Formula & Space group & System & Theory & Result \\
\hline
CaZrTiO5 & P-1 & (010) surface & ML-RPBE & adsorption energy of O by RPBE 2.7 eV \\
BaTe$_2$Ge$_2$ & No. 139 & (101) slab & an ML model of the study of adsorption in HSE06+D4 (starting from r2SCAN's structures) & adsorption energy of NH3 by HSE06+D4 -0.8 eV \\
Ni$_3$Si & No. 59 & (001) slab & ML-RPBE & adsorption energy of O by RPBE 0.4 eV \\
Co$_2$FeSi & No. 225 & (110) slab & ML-r²SCAN & adsorption energy of H by r2SCAN -0.8 eV \\